A fitted model's guesses for real and hypothetical materials (not simulated directly):

ML-r2SCAN with HSE06 band edges run on Bi7Ta3O18 (P1), Sn on Bi's site, in the growth that favours it most (remark: further charges may be stable) finished: defect formation energy E^f for a mid-gap Fermi level = 1.28 eV
ML-r2SCAN with HSE06 band edges run on hexagonal AlLa3S7Zn (P63), Mg at the La position, defect formation energy minimized over growth conditions (remark: further charges may be stable) finished: defect formation energy E^f for a mid-gap Fermi level = 1.02 eV